Estimates from a network trained on simulations.

With ML-r²SCAN, we obtain for La4GdO7 [R-3m] (remark: without LO-TO splitting) a maximum zone-center phonon frequency (no LO-TO splitting) of 487 1/cm.
Calculations on ScPb7 [Im-3m] with ML-r²SCAN yield a direction-averaged coefficient of linear thermal expansion (CLTE) at 300 K of 22 10⁻⁶/K.
Calculations on NpHfN2S [P21/m] with ML-r²SCAN yield a m_e* of 5 mₑ.
With ML-HSE06 + spin-orbit coupling, we obtain for the CdTe/Cd0.5625Mg0.4375Te heterojunction, coherently strained to (110)-oriented CdTe (remark: this method failed a lab check) a conduction band discontinuity ΔE_c (positive if higher in Cd0.5625Mg0.4375Te) of 0.4 eV.